Machine-learning estimates, not calculations

We ran estimated DFT-HSE06 on Ge on Al's site next to Sn on Al's site in α-Al2O3 (R-3c) and found that its E_bind (energy released on pairing) for (Ge_{Al}-Sn_{Al})′′′′ formed from Ge_{Al}′′′ + Sn_{Al}′ is -0.19 eV. When Pd on Si's site next to interstitial Na in 3C-SiC (F-43m) is calculated with ML-predicted DFT-HSE06 (remark: shallow levels aren't counted), the E(-/0) - E_VBM is 1.4 eV. We ran ML-estimated DFT-HSE06 on the Br_{O}-C_{O} complex in monoclinic HfO2 (P21/c) and found that its E_bind (energy released on pairing) for (Br_{O}-C_{O})••• formed from Br_{O}• + C_{O}•• is 0.48 eV. We ran ML-estimated DFT-HSE06 on an oxygen self-interstitial adjacent to vanadium at an interstitial site in baddeleyite (ZrO2) (remark: shallow levels aren't counted) and found that its E(2-/-) - E_VBM is 4.53 eV. When the Ag_{Si}-Si_{i} complex in diamond cubic Si is calculated with ML-DFT-HSE06, the E_bind (energy released on pairing) for (Ag_{Si}-Si_{i})× formed from Ag_{Si}× + Si_{i}× is 3.09 eV.